{"formula": "orthorhombic YGe(010) on cubic PbSe(110)", "xc": "ML-r2SCAN+rVV10", "remark": "this method failed a lab check", "W_sep [J/m²]": 1.30}
{"formula": "hexagonal CaAgP(10-10) on cubic CdSe(110)", "xc": "ML-r2SCAN+rVV10", "remark": "this method failed a lab check", "W_sep [J/m²]": 1.16}
{"formula": "hexagonal WC(10-10) on tetragonal BaO₂(001)", "xc": "ML-r2SCAN+rVV10", "remark": "this method failed a lab check", "W_sep [J/m²]": 0.71}
{"formula": "cubic CaS(100) on hexagonal Ta₂AlC(0001)", "xc": "ML-r2SCAN+rVV10", "remark": "this method failed a lab check", "W_sep [J/m²]": 1.72}
{"formula": "tetragonal SnO₂(100) on orthorhombic AuSn₄(010)", "xc": "ML-r2SCAN+rVV10", "remark": "this method failed a lab check", "W_sep [J/m²]": 0.82}
{"formula": "Fm-3m Li2O(111) on I4/mmm Ba3In2O6(001)", "xc": "ML-r2SCAN+rVV10", "remark": "this method failed a lab check", "W_sep [J/m²]": 0.77}
{"formula": "I41/amd Sn(100) on Pmmn Cu3Al(001)", "xc": "ML-r2SCAN+rVV10", "remark": "this method failed a lab check", "W_sep [J/m²]": 1.74}
{"formula": "I-42d SiO2(001) on R-3 ScCl3(0001)", "xc": "ML-r2SCAN+rVV10", "remark": "this method failed a lab check", "W_sep [J/m²]": 0.58}
{"formula": "P21/m ZrS3(001) on C2/c Nb2O5(001)", "xc": "ML-r2SCAN+rVV10", "remark": "this method failed a lab check", "W_sep [J/m²]": 0.30}
{"formula": "cubic HfC(100) on cubic BaZrO₃(100), fit 2", "xc": "ML-r2SCAN+rVV10", "remark": "this method failed a lab check", "W_sep [J/m²]": 1.71}
{"formula": "I4/mmm Bi2O2Se(103) on F-43m LuNiSb(110)", "xc": "ML-r2SCAN+rVV10", "remark": "this method failed a lab check", "W_sep [J/m²]": 1.64}
{"formula": "cubic LuMg(100) on rhombohedral BaTiO₃(11-20)", "xc": "ML-r2SCAN+rVV10", "remark": "this method failed a lab check", "W_sep [J/m²]": 2.68}
{"formula": "cubic V₃Sb(111) on tetragonal CdSnAs₂(110)", "xc": "ML-r2SCAN+rVV10", "remark": "this method failed a lab check", "W_sep [J/m²]": 2.97}
{"formula": "rhombohedral NaN₃(01-12) on orthorhombic LaAsTe(001)", "xc": "ML-r2SCAN+rVV10", "remark": "this method failed a lab check", "W_sep [J/m²]": 0.48}
{"formula": "hexagonal Ho(0001) on tetragonal TaAs(001)", "xc": "ML-r2SCAN+rVV10", "remark": "this method failed a lab check", "W_sep [J/m²]": 3.97}
{"formula": "Fd-3m Si(111) on P42/mnm MnF2(100)", "xc": "ML-r2SCAN+rVV10", "remark": "this method failed a lab check", "W_sep [J/m²]": 1.28}
{"formula": "cubic HfMo₂(111) on trigonal SrMg₂Sb₂(0001)", "xc": "ML-r2SCAN+rVV10", "remark": "this method failed a lab check", "W_sep [J/m²]": 2.47}
{"formula": "orthorhombic Si₂CN₄(100) on hexagonal PtSb(10-11)", "xc": "ML-r2SCAN+rVV10", "remark": "this method failed a lab check", "W_sep [J/m²]": 1.15}
{"formula": "cubic Ni(100) on cubic Nb₃Al₂C(100)", "xc": "ML-r2SCAN+rVV10", "remark": "this method failed a lab check", "W_sep [J/m²]": 4.50}
{"formula": "trigonal Sm₂O₂S(01-11) on orthorhombic MoO₃(100)", "xc": "ML-r2SCAN+rVV10", "remark": "this method failed a lab check", "W_sep [J/m²]": 0.38}
{"formula": "cubic Pd(111) on orthorhombic PbBr₂(001)", "xc": "ML-r2SCAN+rVV10", "remark": "this method failed a lab check", "W_sep [J/m²]": 1.03}
{"formula": "hexagonal Ti(10-10) on monoclinic TaTe₂(20-1)", "xc": "ML-r2SCAN+rVV10", "remark": "this method failed a lab check", "W_sep [J/m²]": 2.21}
{"formula": "cubic HfB₁₂(100) on rhombohedral SrZrN₂(10-14)", "xc": "ML-r2SCAN+rVV10", "remark": "this method failed a lab check", "W_sep [J/m²]": 2.44}
{"formula": "F-43m CdSe(110) on P21/c HfO2(10-1)", "xc": "ML-r2SCAN+rVV10", "remark": "this method failed a lab check", "W_sep [J/m²]": 0.67}
{"formula": "rhombohedral Bi₃Se₄(0001) on orthorhombic Bi₂TeO₅(100), fit 2", "xc": "ML-r2SCAN+rVV10", "remark": "this method failed a lab check", "W_sep [J/m²]": 0.26}
{"formula": "tetragonal In(101) on tetragonal Ag₂ZnSnS₄(103)", "xc": "ML-r2SCAN+rVV10", "remark": "this method failed a lab check", "W_sep [J/m²]": 0.93}
{"formula": "rhombohedral Bi(0001) on cubic HoTe(100)", "xc": "ML-r2SCAN+rVV10", "remark": "this method failed a lab check", "W_sep [J/m²]": 0.67}
{"formula": "tetragonal Ti₅Si₄(001) on cubic Bi₁₂GeO₂₀(100)", "xc": "ML-r2SCAN+rVV10", "remark": "this method failed a lab check", "W_sep [J/m²]": 3.04}
{"formula": "P21/c HfO2(10-1) on I-42d CuInSe2(110)", "xc": "ML-r2SCAN+rVV10", "remark": "this method failed a lab check", "W_sep [J/m²]": 0.88}
{"formula": "cubic GaAs(110) on monoclinic MgV₂O₆(001)", "xc": "ML-r2SCAN+rVV10", "remark": "this method failed a lab check", "W_sep [J/m²]": 0.38}
{"formula": "Cmcm BaPdS2(110) on F-43m TiPtGe(110)", "xc": "ML-r2SCAN+rVV10", "remark": "this method failed a lab check", "W_sep [J/m²]": 1.69}
{"formula": "R-3m Sr3P2O8(0001) on P63mc BeO(0001)B, fit 2", "xc": "ML-r2SCAN+rVV10", "remark": "this method failed a lab check", "W_sep [J/m²]": 1.45}